Values estimated by a neural network for real and hypothetical materials (not calculations)

Calculations on a Pb vacancy defect (Vac_{Pb}) in Pb31FeSe32 [Pm-3m] with ML-r2SCAN+rVV10 with HSE06 band edges (remark: further charges may be stable) yield a (-/0) thermodynamic transition level above the valence band edge of 0.02 eV.
With ML-r2SCAN+rVV10 with HSE06 band edges, we obtain for substitutional Sn on the In site (Sn_{In}) in ordered In0.875Al0.125P [F-43m] (remark: further charges may be stable) a (-/0) thermodynamic transition level above the valence band edge of 1.86 eV.
Calculations on an Al vacancy defect (Vac_{Al}) in aluminum nitride (AlN) [P21/c] with ML-HSE (remark: further charges may be stable) yield a (-/0) thermodynamic transition level above the valence band edge of 1.59 eV.
With ML-r2SCAN with HSE06 band edges, we obtain for substitutional Co on the W site (Co_{W}) in Li4WO5 [P-1] (remark: further charges may be stable) a (-/0) thermodynamic transition level above the valence band edge of 1.79 eV.
Calculations on Si on Bi's site in SrBi2O(BO3)2 [P63/m] with ML-r2SCAN with HSE06 band edges (remark: further charges may be stable) yield a (-/0) thermodynamic transition level above the valence band edge of 3.12 eV.
With ML-r2SCAN with HSE06 band edges, we obtain for Al on Ti's site in Sr2Ti3O8 [C2/m] (remark: further charges may be stable) a (-/0) thermodynamic transition level above the valence band edge of 1.13 eV.
Calculations on F on O's site in SrHfSi3O9 [Cmcm] with ML-HSE (remark: further charges may be stable) yield a (-/0) thermodynamic transition level above the valence band edge of 5.80 eV.
With ML-DD-RSH-CAM, we obtain for substitutional Pb on the P site (Pb_{P}) in zinc diphosphide (ZnP2) [P43212] (remark: further charges may be stable) a (-/0) thermodynamic transition level above the valence band edge of 1.02 eV.